At the ML-HSE06 + SOC level, an In0.25Al0.1875Ga0.5625As/Zn0.5625Cd0.3125Mg0.125S0.3125Se0.6875 heterostructure, strained to GaSb (001) (remark: this method failed a lab check) shows a ΔEv (first layer relative to the second layer) of 0.94 eV.

At the ML-HSE06 + SOC level, a Si0.59375Ge0.28125Sn0.125/Zn0.375Cd0.625S heterostructure, strained to Ge (001) (remark: this method failed a lab check) shows a ΔEv (first layer relative to the second layer) of 1.67 eV.

At the ML-HSE06 + SOC level, an In0.1875Ga0.8125N/In0.125Al0.875N heterostructure, strained to GaN (0001) (remark: this method failed a lab check) shows a ΔEv (first layer relative to the second layer) of 0.65 eV.

According to ML-HSE06 + SOC, an In0.6875Ga0.3125As/In0.75Al0.25As0.5P0.5 heterostructure, strained to GaSb (001) (remark: this method failed a lab check) has a ΔEv (first layer relative to the second layer) of 0.24 eV.

At the ML-HSE06 + SOC level, AlN/In0.125Al0.4375Ga0.4375N on In0.1875Ga0.8125N(0001) (remark: this method failed a lab check) shows a ΔEv (first layer relative to the second layer) of -0.23 eV.

According to ML-HSE06 + SOC, a Hg0.6875Mg0.3125Se/GaAs heterostructure, strained to GaAs (001) (remark: this method failed a lab check) has a ΔEv (first layer relative to the second layer) of -0.29 eV.

According to ML-HSE06 + SOC, an In0.4375Ga0.5625As/AlAs0.25Sb0.75 heterostructure, strained to InP (001) (remark: this method failed a lab check) has a ΔEv (first layer relative to the second layer) of -0.22 eV.

At the ML-HSE06 + SOC level, Ge/In0.3125Al0.6875As0.25Sb0.75 on Ge(110) (remark: this method failed a lab check) shows a ΔEv (first layer relative to the second layer) of -0.18 eV.

According to ML-HSE06 + SOC, an In0.125Ga0.875As/In0.3125Ga0.6875P heterostructure, strained to AlAs0.6875Sb0.3125 (110) (remark: this method failed a lab check) has a ΔEv (first layer relative to the second layer) of 0.34 eV.

At the ML-HSE06 + SOC level, an In0.1875Al0.4375Ga0.375N/Al0.875Ga0.125N heterostructure, strained to ZnO (0001) (remark: this method failed a lab check) shows a ΔEv (first layer relative to the second layer) of 0.25 eV.

According to ML-HSE06 + SOC, a MgSe/In0.625Ga0.375As heterostructure, strained to InP (110) (remark: this method failed a lab check) has a ΔEv (first layer relative to the second layer) of -1.91 eV.

At the ML-HSE06 + SOC level, CdS0.1875Se0.8125/GaAs0.25Sb0.75 on Cd0.125Mg0.875Se(110) (remark: this method failed a lab check) shows a ΔEv (first layer relative to the second layer) of -1.43 eV.

According to ML-HSE06 + SOC, an In0.25Ga0.75As0.75Sb0.25/Al0.25Ga0.75As0.9375P0.0625 heterostructure, strained to InP (001) (remark: this method failed a lab check) has a ΔEv (first layer relative to the second layer) of 0.23 eV.

According to ML-HSE06 + SOC, In0.5Ga0.5P/Hg0.125Zn0.875S0.125Se0.875 on Ge(110) (remark: this method failed a lab check) has a ΔEv (first layer relative to the second layer) of 0.32 eV.

At the ML-HSE06 + SOC level, an Al0.625Ga0.375As0.125Sb0.875/Al0.8125Ga0.1875As0.3125Sb0.6875 heterostructure, strained to InP (110) (remark: this method failed a lab check) shows a ΔEv (first layer relative to the second layer) of 0.28 eV.

At the ML-HSE06 + SOC level, a CdS0.5625Te0.4375/In0.5Al0.5As0.625Sb0.375 heterostructure, strained to InP (001) (remark: this method failed a lab check) shows a ΔEv (first layer relative to the second layer) of -0.65 eV.